At the ML-r²SCAN level, a pair of Be_Si and Si_Be antisite defects in tetragonal HfBe2Si2 (hafnium beryllium silicide) [I4/mmm] (charge: 0) shows a ΔE for site exchange of a nearby atom pair of 1.3 eV.
At the ML-r²SCAN level, Pt and Te on each other's sites in Pt3CTe [R-3] (charge: 0) shows a ΔE for site exchange of a nearby atom pair of 2.6 eV.